Compound	Space group	System	Functional	Remark	Result
tetragonal PbRb2IBrCl2	I4mm	-	ML-r2SCAN+rVV10	-	effective mass of electrons 0.43 mₑ
tetragonal Zr3TmAs2(310) surface	P4_2/n	-	ML-r2SCAN	-	work function 3.48 eV
rhombohedral RuNiZnO4	R3	-	ML-HSE06	-	ion-clamped dielectric constant 6.42
P21/m Zn3Mo2O9(001) on R-3m LaSb5O12(10-14)	-	-	ML-r2SCAN+rVV10 with HSE06 band edges	-	valence band offset ΔE_v (positive if lower in LaSb5O12) 0.35 eV
RhTe2 on GaN(10-10)	-	-	ML-r2SCAN	-	interfacial energy per unit area (γ_int) 1.62 J m-2
TaSe3 (001) on BaAgP (10-10)	-	-	ML-r2SCAN+rVV10 with HSE06 band edges	this method failed a lab check	Schottky barrier Φ_n 0.76 eV
orthorhombic PaK3Se4	Cmmm	at 300 K	ML-r2SCAN+rVV10	-	isotope-pure lattice thermal conductivity (LTC) 1.85 W/m·K
NaSbO3–BaHfxGe1−xO3 (x = 0.25) heterointerface on KNbO3(001)	-	-	an ML model of a dielectric-dependent hybrid + SOC	this method failed a lab check	valence band offset ΔE_v (positive if lower in BaHf0.25Ge0.75O3) -0.60 eV
Li3SbCr2S6	C2/m	-	ML-HSE06	-	predicted band-gap energy 1.33 eV
BiZnTe	R-3m	-	ML-HSE06	-	predicted band-gap energy 0.05 eV
C14H18O2N2P2	P21	-	ML-r2SCAN+rVV10	-	hole effective mass m_p* 6.4 mₑ
rhombohedral Ra3As2O8	R-3m	-	ML-r2SCAN	-	average linear thermal expansion coefficient at 300 K 15.4 ppm/°C